Estimates for ideal, clean interfaces

Q: What does surrogate r2SCAN+rVV10 give for P6222 TaGe2 (10-10) on P4/mmm FeNi (101)?
A: The work of separation W_sep is 3.2 J m⁻².

Task: estimate the surrogate r2SCAN+rVV10 result for Fd-3m TiW (111) [bcc (111)] on P-3m1 Sc2C (0001).
Answer: work of separation W_sep 3 J m⁻²

Task: estimate the surrogate r2SCAN+rVV10 result for Fm-3m Ir (100) on Cmcm BaPdS2 (110) (remark: this method failed a lab check: work of separation).
Answer: work of separation W_sep 2.1 J m⁻²

Q: What does surrogate r2SCAN+rVV10 give for P-3m1 SiTe2(0001) on Fm-3m Ir(111)?
A: The work of separation W_sep is 2 J m⁻².

Task: estimate the surrogate r2SCAN+rVV10 result for Pnma BaI2 (101) on P-1 HfZrO4 (101) [baddeleyite (-101)].
Answer: work of separation W_sep 0.8 J m⁻²

Q: What does surrogate r2SCAN+rVV10 give for I4/mcm Nb5Si3 (110) on Cmcm Pd3S (110)?
A: The work of separation W_sep is 4.3 J m⁻².

Task: estimate the surrogate r2SCAN+rVV10 result for Fm-3m Pt(110) on I-42d CuInTe2(110) (remark: this method failed a lab check: work of separation).
Answer: work of separation W_sep 2.5 J m⁻²

Q: What does surrogate r2SCAN+rVV10 give for I4/mmm Mn3Ga (001) on Fd-3m LiZn (100)?
A: The work of separation W_sep is 2.2 J m⁻².

Task: estimate the surrogate r2SCAN+rVV10 result for P6/mmm NbB2(10-11) on Fm-3m TaC(100).
Answer: work of separation W_sep 2.3 J m⁻²

Q: What does surrogate r2SCAN+rVV10 give for P-3m1 Sb2Te (0001) on I4/m Zr5Te4 (100)?
A: The work of separation W_sep is 0.4 J m⁻².

Q: What does surrogate r2SCAN+rVV10 give for Pm-3m SrHg (100) on P-4m2 InGaAs2 (001) [zincblende (100)] (remark: this method failed a lab check: work of separation)?
A: The work of separation W_sep is 1.8 J m⁻².

Q: What does surrogate r2SCAN+rVV10 give for P42/mnm TaO2 (100) on I4/mcm W5Si3 (100)?
A: The work of separation W_sep is 1.6 J m⁻².

Task: estimate the surrogate r2SCAN+rVV10 result for Fm-3m YSe(100) on R-3m Ba3Nb2O8(01-12) (remark: this method failed a lab check: work of separation).
Answer: work of separation W_sep 0.9 J m⁻²

Q: What does surrogate r2SCAN+rVV10 give for P-6m2 WC (10-11) on P6/mmm LaCu2 (0001)?
A: The work of separation W_sep is 3.4 J m⁻².

Task: estimate the surrogate r2SCAN+rVV10 result for R-3 Ba2BiSbO6 (11-20) on R-3m KTbS2 (10-14).
Answer: work of separation W_sep 0.7 J m⁻²

Task: estimate the surrogate r2SCAN+rVV10 result for Fm-3m Cu (100) on F-43m InP (110) (remark: this method failed a lab check: work of separation).
Answer: work of separation W_sep 1.7 J m⁻²